Estimates, from a fitted model

ML-estimated shear modulus [GPa]:
Co$_3$B$_4$AgF$_{19}$: 14.5
MgGe$_2$: 27.1
Ga$_2$SrSm$_2$O$_7$: 83
Al$_{3.5}$Si$_{1.5}$Co$_2$: 90
Al$_2$Tm$_2$BaO$_7$: 96
Tl6V4WO16: 15.3
CdH$_5$C$_5$BrN$_6$O: 6.3
TiSiO$_4$: 89
Y$_{0.85}$Gd$_{0.15}$: 23.8
Al$_2$BaDy$_2$S$_7$: 28.4
Ca3.57Nd1.43Ge4 [Pnma]: 36.8
Pd$_3$Bi$_2$IrS$_8$: 26.4
LaAsS$_4$: 18.2
Sc$_8$Si$_7$Ge: 72
Co0.93Ni0.07Sb3: 60
Nd4FeGa12 [Im-3m]: 48.0
La$_2$Li$_3$As$_3$: 39.7
W$_2$Si: 133
Co2SnH2O5: 54
Mg3Pb2: 16.9
BO2: 15.1
Ni$_4$As$_{9.1}$Sn$_{2.9}$: 46.6
BaGe$_2$Y$_2$: 32.5
GdCa$_2$H$_{13}$Se$_2$O$_7$: 16.3
TlInTe$_{1.8}$O$_{0.2}$: 13.5
Bi$_2$Be$_3$ [No. 164]: 27.5
F: 3.52
CuSnCo: 55
TaO$_{0.0298}$C$_{0.9642}$: 215
ScAsTe$_2$Se$_8$: 13.8
Mn$_2$BaCo$_2$O$_7$: 48.4
MnNd: 19.5